Estimates from a network trained on simulations for real and hypothetical materials.

A C self-interstitial in antifluorite Be2C was studied in ML-HSE06 (remark: further charges may be stable), where its (0/+) donor level above the valence band equals 0.8 eV.
an AuAl2(111) contact to 1L BiOBr was studied in ML-r2SCAN+rVV10 with HSE06 band edges (remark: this method failed a lab check), where its n-type SBH equals -0.5 eV.
Within ML-r2SCAN+rVV10, the (10-10) facet of PF5 (space group P6_3/mmc) is found to have a surface energy γ of 0.1 J m⁻².
Within ML-PBEsol + spin-orbit coupling, Cs2Th7HgGe14W7 (space group Cm) is found to have an electron-phonon resistivity at 300 K of 86 micro-ohm cm.